Surrogate-model predictions

Compound	Method	Remark	Work of separation [J/m²]
orthorhombic PtSi(011) on body-centered tetragonal In(101)	ML-estimated r²SCAN+rVV10	-	1.6
rutile IrO2(100) on bcc Cs(111)	ML-estimated r²SCAN+rVV10	-	1.8
Pt(111) on top of TaN-terminated Ta2N(−12−11) (ε-Fe2N structure)	ML-estimated r²SCAN+rVV10	this method has passed no lab check, and failed one on pairs that react	5
L12 ScRh3(110) on cubic AuZn(110)	ML-estimated r²SCAN+rVV10	-	3.7
α-MoB(001) on orthorhombic Ag3Sn(001)	ML-estimated r²SCAN+rVV10	-	2.1
hexagonal GaS(0001) on rhombohedral Ge4As2Te7(0001)	ML-estimated r²SCAN+rVV10	-	0.2
Pm-3m PrHg(110) on Pm-3m LaMg(100)	ML-estimated r²SCAN+rVV10	-	1.6
P-6m2 NbN(10-11) on Pm-3m NiAl(110)	ML-estimated r²SCAN+rVV10	-	3.3
B2 TiRe(100) on β-Mo2N(001)	ML-estimated r²SCAN+rVV10	-	6.6
oP10-CrB4(101) on cubic YN(100)	ML-estimated r²SCAN+rVV10	this method failed a lab check: work of separation	1.7
hexagonal Tm(0001) on rhombohedral GaF3(0001)	ML-estimated r²SCAN+rVV10	this method failed a lab check: work of separation	3.7
fcc Ac(111) on ε-GaSe(0001)	ML-estimated r²SCAN+rVV10	this method failed a lab check: work of separation	0.7
cubic LaCd(100) on orthorhombic Ru2Si(001)	ML-estimated r²SCAN+rVV10	-	3.7
cubic Sr3SnO(100) on pyrite-type CuS2(100)	ML-estimated r²SCAN+rVV10	-	2
I41/amd WB(112) on Fm-3m HoTe(100)	ML-estimated r²SCAN+rVV10	-	2.2
rhombohedral RbTmO2(10-14) on cubic InAs(110)	ML-estimated r²SCAN+rVV10	-	0.5
TaN(11-20) (P-6m2) on rock-salt KH(110)	ML-estimated r²SCAN+rVV10	this method failed a lab check: work of separation	1.4
hcp Tl(0001) on rhombohedral NaHoS2(0001)	ML-estimated r²SCAN+rVV10	this method failed a lab check: work of separation	0.5
tetragonal SrTiN2(001) on orthorhombic ZrGeTe4(010)	ML-estimated r²SCAN+rVV10	-	0.5
tetragonal Zr2Si(101) on fcc Au(100)	ML-estimated r²SCAN+rVV10	-	3.5
I4/mcm RbN3(001) on F-43m CuI(110)	ML-estimated r²SCAN+rVV10	-	0.5
cubic BaZrO3(110) on pyrochlore Ca2Ta2O7(110)	ML-estimated r²SCAN+rVV10	-	1.4
hexagonal Tb(10-11) on cubic ZrN(100)	ML-estimated r²SCAN+rVV10	-	2.2
ZrSi2-type HfGe2(021) on cubic Xe(111)	ML-estimated r²SCAN+rVV10	this method failed a lab check: work of separation	0.2